Neural-network predictions (not first-principles results):

We ran ML-r2SCAN on the (110) B4AsP3 surface in Pmn21, #31 and found that its surface energy is 1.6 J/m2.
We ran ML-r2SCAN+rVV10 on the (001) Ag12Mg2W3O17 surface in P-1, #2 and found that its surface energy is 0.8 J/m2.
When the (10-10) NbInSnHgSb12Os4 surface in P-6m2, #187 is calculated with ML-r2SCAN, the surface energy is 0.8 J/m2.
When the (101) surface of Co4GeO4 in P42/n is calculated with ML-r2SCAN, the surface energy is 0.6 J/m2.
We ran ML-r2SCAN+rVV10 on the (011) Rb6KSr5Br18 surface in P-1, #2 and found that its surface energy is 0.3 J/m2.
When the (10-10) Hf3Rh3SiSb2 surface in P-62m, #189 is calculated with ML-r2SCAN, the surface energy is 1.5 J/m2.
When the (01-12) TaSi2B6 surface in R3m, #160 is calculated with ML-r2SCAN, the surface energy is 2.0 J/m2.
We ran ML-r2SCAN on the (010) CrTiN2 surface in Pmmn, #59 and found that its surface energy is 1.9 J/m2.
When the (100) Ca6YSc2Nb3Se18 surface in P-1, #2 is calculated with ML-PBEsol, the surface energy is 0.4 J/m2.
We ran ML-r2SCAN+rVV10 on the (001) surface of Cu7InCr8O32 in P-1 and found that its surface energy is 0.5 J/m2.
When the (100) TaMg surface in P213, #198 is calculated with ML-r2SCAN, the surface energy is 1.5 J/m2.
When the (11-23) surface of NaFeSb in R-3m is calculated with ML-r2SCAN, the surface energy is 0.4 J/m2.
We ran ML-r2SCAN on the (101) ScAlAs2O8 surface in I41/amd, #141 and found that its surface energy is 0.8 J/m2.
We ran ML-r2SCAN+U+rVV10 on the (001) CdAu2O4 surface in I41/amd, #141 and found that its surface energy is 0.8 J/m2.
When the (10-17) surface of In6Ga2SeS7 in R3m is calculated with ML-r2SCAN+rVV10, the surface energy is 0.7 J/m2.
When the (111) Na2PdHf surface in F-43m, #216 is calculated with ML-r2SCAN, the surface energy is 0.3 J/m2.